Estimated by a model fitted to DFT

ML-estimated r2SCAN+rVV10 run on Ba3SnO (100)/NiO (100) (remark: this method failed a lab check: work of separation) finished: ideal work of separation = 0.8 J/m^2
ML-estimated r2SCAN+rVV10 run on Hf2Ge (101)/HoTl (100) finished: ideal work of separation = 2.8 J/m^2
ML-estimated r2SCAN+rVV10 run on Pnma ZrGe(001) on P63/mmc Cr2AlC(0001) finished: ideal work of separation = 3.7 J/m^2
ML-estimated r2SCAN+rVV10 run on Ti2N (111)/Zn2V2O7 (021) (remark: this method failed a lab check: work of separation) finished: ideal work of separation = 3.6 J/m^2
ML-estimated r2SCAN+rVV10 run on Rh(001) on KCl(001) (rock salt structure) (remark: this method failed a lab check: a work of adhesion's change between two substrates) finished: ideal work of separation = 0.6 J/m^2
ML-estimated r2SCAN+rVV10 run on Sc2C (10-10)/TiAl (101) finished: ideal work of separation = 2.3 J/m^2
ML-estimated r2SCAN+rVV10 run on P63/mmc Tl(0001) on P4/nmm LaCuOSe(101) (remark: this method failed a lab check: work of separation) finished: ideal work of separation = 0.7 J/m^2
ML-estimated r2SCAN+rVV10 run on TiRe (110)/cubic ZrO2 (111) (remark: this method failed a lab check: work of separation) finished: ideal work of separation = 2.2 J/m^2
ML-estimated r2SCAN+rVV10 run on Sb2Te (0001)/Pd3P2S8 (0001) (remark: this method failed a lab check: work of separation) finished: ideal work of separation = 0.2 J/m^2
ML-estimated r2SCAN+rVV10 run on I4/m Nb5Se4(110) on Fm-3m TiC(100) finished: ideal work of separation = 1.2 J/m^2
ML-estimated r2SCAN+rVV10 run on Ti-ended Ti5Si3 (0001) (Mn5Si3 structure)/Ru (0001) interface (remark: this method has passed no lab check, and failed one on pairs that react) finished: ideal work of separation = 4.8 J/m^2
ML-estimated r2SCAN+rVV10 run on I4/mcm Hf2Si(001) on P-3m1 AgScSe2(10-10) (remark: this method failed a lab check: work of separation) finished: ideal work of separation = 2.7 J/m^2